Surrogate-model predictions for real and hypothetical materials:

Calculations on crystalline BeYN2 on amorphous Al2O3 with ML-r2SCAN (remark: a learned potential made the glass; this method failed a lab check) yield a metal gate effective work function of 3.74 eV.